ML estimates for real and hypothetical materials (not first-principles results):

* SrCu2Sb2 (space group #139), neutral antimony vacancy (VSb), Sb-rich regime: ML-r2SCAN meta-GGA formation energy before geometry optimization 0.94 eV
* amorphous GaGeSb (atomic ratio Ga:Ge:Sb = 16:79:5): ML-r2SCAN+rVV10 (remark: a learned potential made the glass) average number of nearest neighbors per atom 4.5
* γ-Mg2GeO4, iron incorporated on the germanium sublattice (FeGe): ML-DD-RSH-CAM (remark: further charges may be stable) (+/0) CTL below the CBM 4.44 eV
* Er3Cu3Sb4 (space group #220), T/K = 300: ML-r2SCAN meta-GGA median group velocity of heat-carrying phonons 2.17 km/s
* Pt4Ir2AlSi (space group #115): ML-r2SCAN meta-GGA spin-orbit-corrected cohesive energy E_coh 5.76 eV atom⁻¹
* CuSrNiF6 (space group P-31c): ML-r2SCAN+U bulk/shear modulus ratio 3.03
* OsIr2O7 (space group #91): ML-r2SCAN+rVV10 energy of the lowest non-ferromagnetic order relative to the ferromagnetic state -4 meV per magnetic atom
* Ba2SrTiPoO7 (space group Pmmm): ML-r2SCAN meta-GGA second-order elastic constant C13 84 GPa
* Ca2IrAl2 (space group #15): ML-r2SCAN meta-GGA ωp,min 2.19 eV
* InZr (space group #166): ML-r2SCAN meta-GGA second-order elastic constant C33 154 GPa
* Y2CS (space group R-3m), (10-11) surface, from the bulk band edges: ML-HSE06 hybrid DFT conduction band minimum below the vacuum level 3.40 eV
* TiNb4Mo (space group #164): ML-r2SCAN meta-GGA electronic DOS at the Fermi energy 1.28 per eV per atom
* RbSr2YMgF10 (space group #4), T/K = 300: ML-r2SCAN meta-GGA median relaxation time τ of the heat carriers 3.99 ps
* SrBiVO5 (space group #2): ML-r2SCAN meta-GGA universal elastic anisotropy index 1.82
* AcAsO3 (space group R3c): ML-r2SCAN meta-GGA highest piezoelectric d constant for shear deformation 46 pC/N
* Si15H18O5 (space group P21): ML-r2SCAN+rVV10 shifted to the HSE06 gap Abbe number Vd 17.1